Values estimated by a neural network for known or invented materials (not first-principles results).

Within ML-r2SCAN meta-GGA, Mg2Lu3N (Cmmm) is found to have a transverse sound speed of 2.43 km/s.
CrY6Ge (Pmc21) was studied in ML-r2SCAN meta-GGA, where its transverse sound speed equals 2.30 km/s.
BiLu7P4Se4 (P21/c) was studied in ML-r2SCAN+rVV10, where its transverse sound speed equals 2.46 km/s.
Ir3Ta5Tm (C2/m) was studied in ML-r2SCAN meta-GGA, where its transverse sound speed equals 2.16 km/s.